A fitted model's guesses:

| crystal | method | remark | interfacial work of separation [J/m²] |
|---|---|---|---|
| Zn$_2$SnO$_4$(001) [spinel (100)] on a TiN(100) substrate | ML-r²SCAN+rVV10 | this method failed a lab check | 2.20 |
| CaGeN$_2$(001) on a ZnSnP$_2$(110) substrate | ML-r²SCAN+rVV10 | this method failed a lab check | 1.71 |